ML-r²SCAN+rVV10 gives the cubic Nb(110)/cubic ZnGa2O4(100) interface (remark: this method failed a lab check) a W_sep of 3.33 J m⁻².